Crystal	Symmetry	System	Theory	Remark	Result
ordered LiTa0.125Nb0.875O3	R3, #146	H_i	ML-DFT-HSE06	further charges may be stable	transition level above valence band (0/-1) 4.64 eV
ordered ZnS0.75Se0.25	Pmn21, #31	-	ML-DFT-r2SCAN	-	bulk modulus 75 GPa
CdCN3H6Br3	Cc	-	ML-r²SCAN+rVV10	-	mean electron mass 0.49 electron masses
magnesium beryllium selenide (Mg2BeSe3)	Cmc21, #36	(061) slab	an ML model of the study of adsorption in HSE06 (starting from r²SCAN's structures)	-	adsorption energy of H by HSE06 1.93 eV
β-Al1.5In0.25Ga0.25O3/β-Al0.75In0.25GaO3 on β-Al1.25Ga0.75O3(010)	-	-	an ML model of a dielectric-dependent hybrid with spin–orbit coupling	this method failed a lab check	hole barrier from the first layer into the second -0.24 eV
lutetium dititanate	Cmc21, #36	Lu/Ti site exchange, charge: 0	ML-DFT-r2SCAN	-	energy to exchange two nearby atoms 1.67 eV
molybdenum	-	dilute V impurity	ML-DFT-r2SCAN	-	heat of solution from its element -0.51 eV
HfTl–a-Al2O3 interface, interfacial oxygen 2 nm⁻²	-	-	ML-DFT-r2SCAN	a learned potential made the glass	unrelaxed work of separation 1.99 J/m²